Learned estimates of DFT results for possibly hypothetical materials.

[an ML model of the study of a defect (r2SCAN, against HSE06's band edges, with one trapped carrier's self-interaction removed)] C27H26O5S in P1, interstitial Zn (remark: further charges may be stable): defect formation energy for a midgap Fermi level, minimized over the allowed atomic chemical potentials = 3.19 eV